Estimated by a model fitted to DFT

With estimated r2SCAN+rVV10, we obtain for a film of Hf (0001) (P6_3/mmc) on Sm (0001) (P6_3/mmc) an ideal work of separation (W_sep) of 2.8 J/m².

With estimated r2SCAN+rVV10, we obtain for a film of V2GaC (0001) (P6_3/mmc) on Au (111) (Fm-3m) an ideal work of separation (W_sep) of 4.5 J/m².

With estimated r2SCAN+rVV10, we obtain for the Sr-terminated SrZrO3 (101) (orthorhombic perovskite type)/Ce (111) interface (remark: this method failed a lab check: a work of adhesion's change between two substrates) a separation work of 1.3 J/m².

Calculations on the TiB (101) (FeB type)/Ni (001) interface with estimated r2SCAN+rVV10 (remark: this method has passed no lab check, and failed one on pairs that react) yield a separation work of 4.5 J/m².

With estimated r2SCAN+rVV10, we obtain for a film of Se (10-10) (P3_121) on KH (110) (Fm-3m) an ideal work of separation (W_sep) of 0.8 J/m².

With estimated r2SCAN+rVV10, we obtain for the MoB (110) (α-MoB type)/Mg (0001) interface (remark: this method has passed no lab check, and failed one on pairs that react) a separation work of 2.5 J/m².

With estimated r2SCAN+rVV10, we obtain for a film of SrGa4 (112) (I4/mmm) on SrTiO3 (100) (Pm-3m) (remark: this method failed a lab check: work of separation) an ideal work of separation (W_sep) of 1 J/m².

With estimated r2SCAN+rVV10, we obtain for a film of PbBr2 (001) (Pnma) on GaN (110) (F-43m) an ideal work of separation (W_sep) of 0.5 J/m².

Calculations on a film of FeNi (100) (P4/mmm) on TmAu (110) (Pm-3m) with estimated r2SCAN+rVV10 yield an ideal work of separation (W_sep) of 3.6 J/m².

With estimated r2SCAN+rVV10, we obtain for a film of LaMg (110) (Pm-3m) on InGaN2 (100) (Pmc2_1) [wurtzite (11-20)] (remark: this method failed a lab check: work of separation) an ideal work of separation (W_sep) of 2.5 J/m².

With estimated r2SCAN+rVV10, we obtain for a film of TiAlN2 (110) (P4/mmm) [rock salt (100)] on YGa2 (11-20) (P6/mmm) an ideal work of separation (W_sep) of 1.3 J/m².

With estimated r2SCAN+rVV10, we obtain for Fm-3m GdSb(100) on R-3m Ti5Al2C3(0001) an ideal work of separation (W_sep) of 2.9 J/m².